Surrogate-model predictions

Within surrogate HSE06, the Bi_C-Ge_Si complex in 4H-SiC (P63mc) (remark: shallow levels aren't counted) is found to have an energy of the +2/+1 transition above the valence band top of 0.26 eV.
The nearest-neighbour pair of the C interstitial and a single Mg atom replacing Zr in monoclinic ZrO2 was studied in ML-estimated HSE06, where its reaction energy gain for Mg_Zr(0) + C_i(+4) → Mg_Zr–C_i(+4) equals 1.17 eV.
The As_In-Cr_i complex in InGaZnO4 (P2/m) (an ordered alloy) was studied in ML-predicted HSE06, where its reaction energy gain for As_In(+2) + Cr_i(+1) → As_In–Cr_i(+3) equals -0.19 eV.
Within ML-estimated HSE06, the first-neighbour pair formed by an extra H atom between lattice sites and the F_i defect in silicon is found to have a pair binding energy at total charge 0 of 1.57 eV.
Within ML-HSE06, a nearest-neighbor pair of Li in place of one Ga atom and a Cl_N substitution in wurtzite GaN is found to have a Fermi-level-dependent binding energy at the valence band's top of 1.48 eV.
Au_int with charge +3 in LaAlO3 (rhombohedral) was studied in ML-r2SCAN, where its hopping barrier for long-range diffusion equals 2.16 eV.
A lithium interstitial beside a carbon interstitial in polar orthorhombic HfO2 was studied in ML-HSE06, where its binding energy associated with C_i(-2) + Li_i(-1) → C_i–Li_i(-3) equals 0.61 eV.
Li hopping via vacancies in Al2O3 (R-3c) (corundum, on Al's site, paired with a vacancy of Al, charge -5) was studied in ML-predicted r2SCAN, where its hopping barrier for long-range diffusion equals 2.2 eV.